ML-r2SCAN gives the Mn_Sn + Sn_Mn antisite pair in Rh₂MnSn (space group Fm3̄m) (charge: 0) an energy to exchange two nearby atoms of 1.2 eV.

ML-r²SCAN+U+rVV10 predicts that the Mo_Hf + Hf_Mo antisite pair in Hf₇Ag₂Mo₈O₃₉ (space group Pc) (charge: 0) has an energy to exchange two nearby atoms of 2.4 eV.

ML-r2SCAN gives the Cd_Ag + Ag_Cd antisite pair in CeAgCd (space group P6₃/mmc) (charge: 0) an energy to exchange two nearby atoms of 0.2 eV.

ML-r2SCAN predicts that the Mg_Y + Y_Mg antisite pair in Y₂Mg₂O₅ (space group Pna2₁) (charge: 0) has an energy to exchange two nearby atoms of 1.2 eV.

ML-r2SCAN predicts that the C_N + N_C antisite pair in Ga₇C₃N₃ (space group P6₃mc) (charge: 0) has an energy to exchange two nearby atoms of -0.6 eV.

ML-r²SCAN+rVV10 predicts that As and Sb on each other's sites in Ge5Sb5As2 (space group C2/m) (charge: 0) has an energy to exchange two nearby atoms of -0.1 eV.

ML-r2SCAN gives the Ti_Nb + Nb_Ti antisite pair in Ti₅NbB₆ (space group C2/m) (charge: 0) an energy to exchange two nearby atoms of -0.1 eV.

ML-r²SCAN+U predicts that the In–Er exchange defect in InErO₄ (space group Cmmm) (charge: 0) has an energy to exchange two nearby atoms of 0.3 eV.

ML-r2SCAN predicts that the C_Cs + Cs_C antisite pair in Cs₃C₁₄ (space group P1̄) (charge: 0) has an energy to exchange two nearby atoms of 6.2 eV.

ML-r2SCAN predicts that the Lu_Os + Os_Lu antisite pair in Lu₄Os₇Ge₆ (space group P2₁/m) (charge: 0) has an energy to exchange two nearby atoms of 2.9 eV.

ML-r²SCAN+rVV10 gives the S_Ge + Ge_S antisite pair in Ge₂S₃ (space group C2/c) (charge: 0) an energy to exchange two nearby atoms of 3.5 eV.

ML-r2SCAN gives the Nb_Tc + Tc_Nb antisite pair in Nb₆TcBi (space group Pm3̄) (charge: 0) an energy to exchange two nearby atoms of 0.2 eV.

ML-r2SCAN predicts that the Ga_Sb + Sb_Ga antisite pair in Cd₂GaSbO₆ (space group I4/m) (charge: 0) has an energy to exchange two nearby atoms of 1.0 eV.

ML-r2SCAN gives Ti and Pt on each other's sites in Ti2GaPd2RuPt2 (space group Immm) (charge: 0) an energy to exchange two nearby atoms of 0.9 eV.

ML-r2SCAN gives the Si_Al + Al_Si antisite pair in ZnAl₂Si (space group P4/mmm) (charge: 0) an energy to exchange two nearby atoms of 0.2 eV.

ML-r²SCAN+U gives the Pb_Co + Co_Pb antisite pair in PbCo(PO₄)₂ (space group C2/m) (charge: 0) an energy to exchange two nearby atoms of 1.5 eV.

ML-r2SCAN gives the Na_F + F_Na antisite pair in Na₂CdF₄ (space group Fd3̄m) (charge: 0) an energy to exchange two nearby atoms of 3.9 eV.

ML-r²SCAN+U gives Ni and Si on each other's sites in Ni2SiO4 (space group Fd-3m) (charge: 0) an energy to exchange two nearby atoms of 3.7 eV.

ML-r2SCAN gives the Mg_Si + Si_Mg antisite pair in tetragonal Ba₂MgSi₂O₇ (charge: 0) an energy to exchange two nearby atoms of 2.8 eV.

ML-r2SCAN predicts that the Ba_Zn + Zn_Ba antisite pair in Ba₃ZnPtO₆ (space group R3̄c) (charge: 0) has an energy to exchange two nearby atoms of 3.0 eV.

ML-r²SCAN+rVV10 gives the Cd_Mg + Mg_Cd antisite pair in MgCd₃S₄ (space group P4̄3m) (charge: 0) an energy to exchange two nearby atoms of 0.0 eV.

ML-r2SCAN predicts that Mo and Pt on each other's sites in MoPt (space group Pmma) (charge: 0) has an energy to exchange two nearby atoms of 1.2 eV.

ML-r2SCAN predicts that the Lu_Mo + Mo_Lu antisite pair in Lu₆Zr₂Mo₃S₁₂O₁₀ (space group P1) (charge: 0) has an energy to exchange two nearby atoms of 3.2 eV.

ML-r2SCAN predicts that the Cu_N + N_Cu antisite pair in Ba₁₃CuB₇N₁₆ (space group C2/m) (charge: 0) has an energy to exchange two nearby atoms of 2.3 eV.